Surrogate-model predictions

Task: estimate the ML-DFT-HSE06 result for the complex formed by Hf-site Cu and O-site N in monoclinic HfO2 (P21/c) (remark: shallow levels aren't counted).
Answer: (3+/4+) transition level above the valence band 0.91 eV